Estimated by a model fitted to DFT

Crystal  Symmetry  System  Method  Remark  Result
bixbyite diindium trioxide  -  defect pair of a vacancy on the indium sublattice and a tantalum atom occupying an indium lattice site  ML-predicted HSE06  shallow levels aren't counted  (3+/2+) CTL above the VBM 0.15 eV
beta-trisilicon tetranitride  -  defect pair of a phosphorus atom occupying a nitrogen lattice site and a carbon atom occupying a silicon lattice site  ML-predicted HSE06  shallow levels aren't counted  (3+/2+) CTL above the VBM 0.19 eV
diamond cubic Si  Fd-3m  Mo on Si's site next to interstitial Cu  ML-HSE06  shallow levels aren't counted  (3+/2+) CTL above the VBM 0.03 eV
hexagonal lanthanum sesquioxide  P-3m1  defect pair of a silicon atom occupying a lanthanum lattice site and a carbon atom occupying an oxygen lattice site  ML-HSE06  shallow levels aren't counted  (−/3−) CTL above the VBM 4.96 eV
AlN (aluminium nitride)  -  defect pair of a selenium atom occupying a nitrogen lattice site and a calcium atom occupying an aluminum lattice site  estimated HSE06  shallow levels aren't counted  (4+/2+) CTL above the VBM 0.35 eV
θ-Al2O3  C2/m  Be on Al's site next to Na on Al's site  ML-predicted HSE06  shallow levels aren't counted  (+/0) CTL above the VBM 0.51 eV
cubic Y2O3  Ia-3  P on Y's site next to interstitial Cl  ML-estimated HSE06  shallow levels aren't counted  (3+/2+) CTL above the VBM 1.59 eV
hafnon (hafnium(IV) silicate)  -  defect pair of a niobium atom occupying a silicon lattice site and a beryllium atom occupying a silicon lattice site  estimated HSE06  shallow levels aren't counted  (2+/+) CTL above the VBM 0.21 eV
zinc-blende ZnSe  F-43m  Ti on Zn's site next to interstitial Ni  ML-HSE06  shallow levels aren't counted  (2+/+) CTL above the VBM 0.9 eV
InGaZnO4  P2/m  Ag on Ga's site next to Sc on In's site, an ordered alloy  surrogate HSE06  shallow levels aren't counted  (+/0) CTL above the VBM 0.48 eV
c-boron nitride  -  defect pair of a zirconium atom occupying a boron lattice site and an indium atom occupying a boron lattice site  ML-predicted HSE06  shallow levels aren't counted  (+/0) CTL above the VBM 4.48 eV
monoclinic hafnium(IV) oxide  -  defect pair of a scandium atom occupying a hafnium lattice site and a lithium atom occupying a hafnium lattice site  ML-estimated HSE06  shallow levels aren't counted  (2−/4−) CTL above the VBM 2.08 eV
ZrSiO4  I41/amd  Sn on Zr's site next to a vacancy of Si  surrogate HSE06  shallow levels aren't counted  (+/0) CTL above the VBM 0.68 eV
monoclinic ZrO2  P21/c  S on O's site next to interstitial N  ML-estimated HSE06  shallow levels aren't counted  (+/−) CTL above the VBM 2.85 eV
4H-SiC  P63mc  Ge on Si's site next to interstitial Be  ML-predicted HSE06  shallow levels aren't counted  (2+/0) CTL above the VBM 2.04 eV
quartz-type germanium(IV) oxide  -  defect pair of an iron atom occupying a germanium lattice site and a copper atom occupying a germanium lattice site  ML-estimated HSE06  shallow levels aren't counted  (2−/3−) CTL above the VBM 4.16 eV
MgO  Fm-3m  C on O's site next to Se on O's site  estimated HSE06  shallow levels aren't counted  (+/0) CTL above the VBM 2.51 eV
ZnO (zinc monoxide)  -  defect pair of the hydrogen interstitial and antisite oxygen on the zinc sublattice  ML-estimated HSE06  shallow levels aren't counted  (3+/2+) CTL above the VBM 0.26 eV
2H-MoS2  P63/mmc  La on Mo's site next to P on Mo's site  surrogate HSE06  shallow levels aren't counted  (−/2−) CTL above the VBM 0.87 eV
AlAs (aluminium arsenide)  -  defect pair of the potassium interstitial and a potassium atom occupying an aluminum lattice site  estimated HSE06  shallow levels aren't counted  (0/−) CTL above the VBM 0.7 eV
cubic boron monoarsenide  -  defect pair of a tungsten atom occupying a boron lattice site and a gallium atom occupying a boron lattice site  ML-predicted HSE06  shallow levels aren't counted  (2+/+) CTL above the VBM 0.68 eV
ordered Hf0.5Zr0.5O2  Pc  defect pair of a germanium atom occupying a zirconium lattice site and a carbon atom occupying a zirconium lattice site, ordered alloy phase  ML-HSE06  shallow levels aren't counted  (2+/+) CTL above the VBM 0.69 eV
beta-gallium sesquioxide  -  defect pair of a vacancy on the gallium sublattice and a molybdenum atom occupying a gallium lattice site  ML-predicted HSE06  shallow levels aren't counted  (−/2−) CTL above the VBM 2.91 eV
rutile TiO2  P42/mnm  As on Ti's site next to Sc on Ti's site  surrogate HSE06  shallow levels aren't counted  (0/2−) CTL above the VBM 2.82 eV